Ca<sub>2</sub>CuBe<sub>2</sub>P<sub>3</sub> (P6<sub>3</sub>/mmc), at 300 K by ML-r²SCAN -> ω at 90% κ<sub>ph</sub> accumulation 219 1/cm